* PdAgCr14 [Cm]: ML-DFT-r2SCAN ωp 1.8 eV
* orthorhombic intermetallic ScMg6Zr [Fmmm]: ML-DFT-r2SCAN ωp 3.3 eV
* monoclinic Ga2B3 (gallium boride) [C2/m]: ML-DFT-r2SCAN ωp 6.4 eV
* cubic MnN (manganese nitride) [F-43m]: ML-DFT-r2SCAN ωp 4.5 eV
* trigonal intermetallic Y2CuAl3 [P3m1]: ML-DFT-r2SCAN ωp 3.1 eV
* monoclinic Li2Ti3Se6 (lithium titanium selenide) [C2/m]: ML-DFT-r2SCAN ωp 2.1 eV
* trigonal HfOsAs (hafnium osmium arsenide) [P31m]: ML-r²SCAN+rVV10 ωp 3.2 eV
* MgTe2Pd [P63/mmc]: ML-DFT-r2SCAN ωp 3.1 eV
* cubic intermetallic LaAu4Al12 [Im-3]: ML-DFT-r2SCAN ωp 3.9 eV
* monoclinic TiVSe4 (titanium vanadium selenide) [P2/m]: ML-DFT-r2SCAN plasma energy ħω_p (r2SCAN) 2.1 eV
* trigonal intermetallic SrY9Pd3 [P-3m1]: ML-DFT-r2SCAN ωp 1.7 eV
* tetragonal intermetallic Ba3ScAl7Rh4 [P4/mmm]: ML-DFT-r2SCAN ωp 3.0 eV